Task: estimate the ML-r²SCAN+rVV10 with HSE06 band edges result for a film of ZnTe(110) on RuSb2(110).
Answer: conduction band offset E_c(ZnTe) − E_c(RuSb2) 1.33 eV

Q: What does ML-r²SCAN+rVV10 give for Br5 K1 Sn2 (No. 140)?
A: The average volume per atom is 31.3 Å3/atom.

Task: estimate the ML-r²SCAN+rVV10 and r²SCAN result for BaAgVS4 (P21/m).
Answer: total IR intensity 1690 km/mol

Task: estimate the ML-r²SCAN+rVV10 shifted to the HSE06 gap result for C4H5DyBr2O7Te (P21/c).
Answer: refractive index extrapolated to infinite wavelength 1.82